bcc rhodium metal, dilute Cu impurity
functional: ML-DFT (r2SCAN)
E$_{sol}$ relative to the pure solute element: 0.27 eV

orthorhombic In$_{20}$Sb$_3$P$_9$S$_{12}$(010) slab in Ibam, orthorhombic
functional: ML-DFT (r2SCAN)
surface energy σ: 0.45 J/m^2

monolayer MoSe2 on Td-MoTe2
functional: ML-r²SCAN+rVV10 with HSE06 band edges
remark: this method failed a lab check
E$_c$ − E$_F$ at the interface: 0.94 eV

triclinic Rh$_7$Sn$_8$BiF$_{40}$ in P$\bar{1}$, triclinic
functional: ML-DFT (r2SCAN)
shear modulus: 15.8 GPa